Output of a DFT surrogate for possibly hypothetical materials (not simulated directly):

[ML-r2SCAN+rVV10] non-crystalline titanium-arsenic (48 at.% Ti and 52 at.% As) (remark: a learned potential made the glass): formation energy relative to the pure elements = -0.8 eV/atom
[ML-r2SCAN+rVV10] amorphous Ta66La34 oxide (remark: a learned potential made the glass): formation energy relative to the pure elements = -3.3 eV/atom
[ML-r2SCAN+rVV10] amorphous Ti25Sb41Se34 (remark: a learned potential made the glass): formation energy relative to the pure elements = -0.4 eV/atom
[ML-r2SCAN+rVV10] non-crystalline B₁₃.₇Si₁₂.₃P₈.₂O₆₅.₈ (remark: a learned potential made the glass): formation energy relative to the pure elements = -2.6 eV/atom
[ML-r2SCAN+rVV10] non-crystalline Ta₂₄.₄₇B₅.₁₄La₀.₆O₆₉.₇₉ (remark: a learned potential made the glass): formation energy relative to the pure elements = -3.0 eV/atom
[ML-r2SCAN+rVV10] non-crystalline Zn₂₂.₂In₁₉.₆Ga₂.₇O₅₅.₆ (remark: a learned potential made the glass): formation energy relative to the pure elements = -1.7 eV/atom
[ML-r2SCAN+rVV10] amorphous B44Al36Si20 oxide (remark: a learned potential made the glass): formation energy relative to the pure elements = -2.8 eV/atom
[ML-r2SCAN+rVV10] non-crystalline Ba₁₅.₅W₁₂.₃B₁₁.₉O₃₉.₇N₂₀.₅ (remark: a learned potential made the glass): formation energy relative to the pure elements = -2.2 eV/atom